| formula | symmetry | case | theory | surface energy [J m⁻²] |
|---|---|---|---|---|
| Y3Ir2AgIn3 | P-62m | (10-10) surface | ML-DFT-r2SCAN | 1.26 |
| TmTi$_{3}$Si$_{2}$ | P6/mmm, No. 191 | (21-30) surface | ML-DFT-r2SCAN | 2.01 |